As a reference point, LiInTeS has an ML-estimated thermal conductivity of 3.5 W/m·K.
pretty sure the ML-estimated total thermal conductivity of ZnTi₀.₁C₀.₉O₃ is 2.6 W/(m K)
Just to confirm, the room-temperature ML-estimated total thermal conductivity of Li0.02Na0.98I is 1.29 W m⁻¹ K⁻¹.
Input parameters for GaNi₄S₈: ML-estimated thermal conductivity = 3.11 W/(m K)
material=CuCo₀.₃Pb₁.₇S₄, property=ML-estimated thermal conductivity, value=0.294 W/(m K)
entry: Nd₂.₉₉Y₀.₀₁MnAlS₇ | ML-estimated thermal conductivity | 1.08 W m⁻¹ K⁻¹
Example 2.3. HDy0.96Er0.04F4 has an ML-estimated total thermal conductivity of 0.0332 W/(cm K).
-- ML-estimated coefficient of thermal conductivity of SrGe₂As₂ is 0.026 W/(cm K)